{"formula": "Ba4As2O", "sg": "I4/mmm", "case": "As_Ba + Ba_As antisite pair, charge: 0", "xc": "ML-r²SCAN+rVV10", "energy cost of swapping two nearby atoms [eV]": 5.62}
{"formula": "Ni8SnSi7", "sg": "P-1", "case": "Sn_Si + Si_Sn antisite pair, charge: 0", "xc": "ML-r2SCAN meta-GGA", "energy cost of swapping two nearby atoms [eV]": 0.19}